A fitted model's guesses for possibly hypothetical materials.

crystal, space group, method, plasma frequency ωp [eV]
Rh2Pd2Pt3, C2/m, ML-DFT (r2SCAN), 5.40
S₄Sb₂Se₂Ti, "P3m1, #156", ML-r2SCAN+rVV10, 1.17
Sc3InCo6Cu2Ni2, P4/mmm, ML-DFT (r2SCAN), 3.13
CoGe3, P-1, ML-DFT (r2SCAN), 2.88
Cr₇Co₁₅Ir₅Rh₃ intermetallic, "C2/m, #12", ML-DFT (r2SCAN), 3.06
BaLa₂Ni₉ intermetallic, "R3̄m, #166", ML-DFT (r2SCAN), 2.34
LaRhSe (lanthanum rhodium selenide), "C222₁, #20", ML-r2SCAN+rVV10, 0.81
TiNbMo₆ intermetallic, "Amm2, #38", ML-DFT (r2SCAN), 6.75
Y₂VNi₉ intermetallic, "P4/mmm, #123", ML-DFT (r2SCAN), 2.58
Y₂In intermetallic, "Pnma, #62", ML-DFT (r2SCAN), 1.94
Y₃NiPd intermetallic, "Pnnm, #58", ML-DFT (r2SCAN), 2.16
Ag₂ZrSi (silver zirconium silicide), "P4mm, #99", ML-DFT (r2SCAN), 4.04
ScPtAl₄ intermetallic, "Cmcm, #63", ML-DFT (r2SCAN), 4.23
Ca6MgCo2, Immm, ML-DFT (r2SCAN), 2.07
WV intermetallic, "Cmcm, #63", ML-DFT (r2SCAN), 6.34
TiNb₁₄Cr intermetallic, "Cmmm, #65", ML-DFT (r2SCAN), 5.36
Nb₉Pb₃SnTe₁₂, "Pbcm, #57", ML-r2SCAN+rVV10, 1.55
CaNi₂Ge₂ (calcium nickel germanide), "Cmcm, #63", ML-DFT (r2SCAN), 4.15
La6MoRh2, P4/mmm, ML-DFT (r2SCAN), 3.00
Ca₂AgGa intermetallic, "Fm3̄m, #225", ML-DFT (r2SCAN), 5.26
La₆Al₂In₅Ni intermetallic, "P6̄m2, #187", ML-DFT (r2SCAN), 1.99
In₂Mo₁₄Ru₇SiTi₁₆, "P3m1, #156", ML-DFT (r2SCAN), 2.87
Zr3WOs3, R-3, ML-DFT (r2SCAN), 2.83
NbIr₃B₂ (niobium iridium boride), "P6/mmm, #191", ML-DFT (r2SCAN), 5.38